Machine-learning estimates, not calculations

cubic LaNi₂(100) on tetragonal Ca₃BN₃(110); estimated r2SCAN+rVV10 (remark: this method failed a lab check: work of separation); W_sep: 1.63 J m-2
CuZn(110)/ZnF₂(100); estimated r2SCAN+rVV10 (remark: this method has passed no lab check, and failed one on pairs that react); W_sep: 0.39 J m-2
L12 ThRh₃(100) on CrB-type TaB(111); estimated r2SCAN+rVV10; W_sep: 5.11 J m-2
body-centered cubic W(100) on CrB-type TaB(001); estimated r2SCAN+rVV10; W_sep: 6.12 J m-2
hexagonal Pm(0001) on cubic PbF₂(111); estimated r2SCAN+rVV10 (remark: this method failed a lab check: work of separation); W_sep: 2.08 J m-2
I-4 Zr3Te(100) on P4/nmm BiOI(001); estimated r2SCAN+rVV10 (remark: this method failed a lab check: work of separation); W_sep: 0.93 J m-2
body-centered cubic W(100) on wurtzite-stannite Cu₂CdSiS₄(110); estimated r2SCAN+rVV10 (remark: this method failed a lab check: work of separation); W_sep: 2.63 J m-2
I-42m V3S(110) on Fm-3m LaMg3(110); estimated r2SCAN+rVV10; W_sep: 2.16 J m-2